formula, method, remark, effective workfunction Φ_eff [eV]
"LaMg deposited on a-ZrO2, with 2 interfacial O atoms per nm²", ML-r²SCAN, a learned potential made the glass; this method failed a lab check, 3.49